Machine-learning estimates, not calculations

Task: estimate the estimated r²SCAN+rVV10 result for Nb2AlC(0001) (P63/mmc) on a Cu2HgGeS4(001) (I-42m) substrate (remark: this method failed a lab check: work of separation).
Answer: work of separation per unit area 3.6 J/m^2

Task: estimate the estimated r²SCAN+rVV10 result for YCuS2(100) (Pnma) on a Si(100) (Fd-3m) substrate.
Answer: work of separation per unit area 1.22 J/m^2

Task: estimate the estimated r²SCAN+rVV10 result for Cmc21 Rb2Se3(010) on Fd-3m Si(100).
Answer: work of separation per unit area 0.83 J/m^2

Q: What does estimated r²SCAN+rVV10 give for NiSb2(101) (Pnnm) on a La(0001) (P63/mmc) substrate?
A: The work of separation per unit area is 2.53 J/m^2.

Q: What does estimated r²SCAN+rVV10 give for Mo(100) (Im-3m) on a Mn5Ge3(10-10) (P63/mcm) substrate?
A: The work of separation per unit area is 3.6 J/m^2.

Task: estimate the estimated r²SCAN+rVV10 result for LaRh2(111) (Fd-3m) on a V3S(110) (I-42m) substrate.
Answer: work of separation per unit area 2.59 J/m^2

Task: estimate the estimated r²SCAN+rVV10 result for the HfSi2(111)/Na(110) interface (remark: this method has passed no lab check, and failed one on pairs that react).
Answer: interface separation energy 1.24 J/m^2

Task: estimate the estimated r²SCAN+rVV10 result for CaAg(111) (Cmcm) on a NbSe2(0001) (P63/mmc) substrate.
Answer: work of separation per unit area 1.84 J/m^2

Task: estimate the estimated r²SCAN+rVV10 result for Ti(0001) (P63/mmc) on a ZnSb(010) (Pbca) substrate (remark: this method failed a lab check: work of separation).
Answer: work of separation per unit area 2.43 J/m^2

Task: estimate the estimated r²SCAN+rVV10 result for ZnCl2(100) (Pna21) on a KrF2(101) (I4/mmm) substrate.
Answer: work of separation per unit area 0.22 J/m^2

Q: What does estimated r²SCAN+rVV10 give for Te(10-10) (P3121) on a Sc2S3(001) (Fddd) substrate?
A: The work of separation per unit area is 0.38 J/m^2.

Task: estimate the estimated r²SCAN+rVV10 result for BiPO4(10-10) (P3121) on a HfO2(101) (P42/nmc) substrate.
Answer: work of separation per unit area 1.35 J/m^2

Task: estimate the estimated r²SCAN+rVV10 result for MgPd(110) (Pm-3m) on a TiSe(10-10) (P63/mmc) substrate.
Answer: work of separation per unit area 1.25 J/m^2

Q: What does estimated r²SCAN+rVV10 give for Ta4N5(100) (I4/m) on a TaN(100) (Fm-3m) substrate?
A: The work of separation per unit area is 2.81 J/m^2.

Task: estimate the estimated r²SCAN+rVV10 result for Ni3S2(10-11) (R32) on a TiAl(110) (P4/mmm) substrate.
Answer: work of separation per unit area 3.11 J/m^2

Q: What does estimated r²SCAN+rVV10 give for Lu(0001) (P63/mmc) on a Rb2PtS2(011) (Immm) substrate (remark: this method failed a lab check: work of separation)?
A: The work of separation per unit area is 1.19 J/m^2.